Task: estimate the ML-r2SCAN meta-GGA result for Ba₂AgNi (P2₁/m, monoclinic).
Answer: largest intraband plasma frequency 3.3 eV

Q: What does ML-r2SCAN meta-GGA give for LiLaZnSb₂ (P3m1, trigonal)?
A: The predicted smallest direct band-gap energy E_g,dir is 0.8 eV.

Q: What does ML-r2SCAN+rVV10 give for FeSi₁₈Ge₁₂Bi₂P₃ (R-3m, rhombohedral)?
A: The transverse elastic wave velocity v_t is 3.3 km s⁻¹.

Task: estimate the ML-r2SCAN meta-GGA result for EuMnCoSi₂ (I-4m2, tetragonal).
Answer: ρ_0λ product 24 ×10⁻¹⁶ Ω m²